Read every value below as a machine-learned estimate of what the stated method would give, not as a calculation or measurement. Some random noise has been added.

Applied to the Ta(110)/HfO2(001) (tetragonal zirconia structure) interface after the addition of 2.6e14 atoms/cm² of N (remark: this method failed a lab check: a work of adhesion's change between two substrates), surrogate r2SCAN+rVV10 gives the relaxed work of separation (impurity left on the energetically preferred surface) as 2.5 J/m².
Question: For one Fe atom in an interstitial position and interstitial C in adjacent positions in the SiGe (F-43m) lattice, what is the neutral complex binding energy in surrogate HSE06? Answer: 1.9 eV.
For the ScPt3/Si(001) heterointerface hosting Cl at an interstitial site (remark: an idealized interface), surrogate r2SCAN gives the segregation energy as -2.80 eV.
The surrogate HSE06 value of the interstitial trapping energy for a vacant site bordered by three P in substitutional positions in Ge (Fd-3m) with an interstitial Ta atom attached (remark: all defects neutral) is about 3.42 eV.
If surrogate r2SCAN+rVV10 is used for Au(111) on TiO2-ended SrTiO3(001) (cubic perovskite structure) with an amount of O equivalent to 1/4 ML between them (remark: this method failed a lab check: a work of adhesion's change between two substrates), the resulting interfacial work of separation is 1.1 J/m2.
The entry for the Fe3Si (D03)/Si(111) heterointerface hosting one N atom in place of a host Si atom (remark: an idealized interface) records the surrogate r2SCAN segregation energy (minimum dopant energy over interface sites minus its energy within the semiconductor) as -1.2 eV.
[surrogate HSE06] The pair binding energy (energy of the isolated neutral defects minus that of the neutral pair) for a complex of a substitutional In atom and Hf at a site normally held by Si at nearest-neighbour separation in Si is 1.0 eV.
Our surrogate r2SCAN estimate of the interface segregation energy (referenced to the dopant inside the semiconductor, negative if the best interface site attracts it) for an interstitial Ag atom at the Si(111) face beneath a layer of NbGe2 (remark: an idealized interface) is -2.54 eV.
At the surrogate HSE06 level, the binding energy (energy released when two neutral defects form a neutral pair) for the 1NN complex of the Re-on-Ge substitution with a single N interstitial in Ge (Fd-3m) is 2.7 eV.
System: Ag(111)/YF3(111) (β-YF3 structure) with Mg impurities at 3.4e14 cm⁻² between film and substrate (remark: not checked against measurements); functional: surrogate r2SCAN; interfacial work of separation: about 1.2 J/m2.
Modelling substitutional Te on the N site adjacent to substitutional O on the N site in wurtzite GaN with surrogate HSE06, one finds that the pair binding energy (energy of the isolated neutral defects minus that of the neutral pair) is 1.00 eV.
In this work, the binding energy (separated minus paired, all defects neutral) for SiGe, ordered as zinc blende (the real alloy is random) with the C-on-Si substitution sitting right next to Cd on the Ge sublattice at the surrogate HSE06 level is 0.6 eV.
